# Output of a DFT surrogate

[ML-r²SCAN] hafnium metal [P63/mmc], lanthanum dissolved at low concentration: dissolution energy from the elemental solute = 1.15 eV